Surrogate-model predictions

Formula & Method & Work per unit area to separate the interface into two free surfaces [J/m2] \\
\hline
orthorhombic NbB(111) on a cubic TaN(100) substrate & ML-r2SCAN+rVV10 & 3.4 \\
hexagonal Cd(0001) on a CrSi2-type TaGe$_{2}$(0001) substrate & ML-r2SCAN+rVV10 & 1.6 \\
P42/mnm MgSb2O6(101) on P21/c HfO2(10-1) & ML-r2SCAN+rVV10 & 1.5 \\
P-Ti$_{3}$AlC(100) on a cubic YP(100) substrate & ML-r2SCAN+rVV10 & 3.1 \\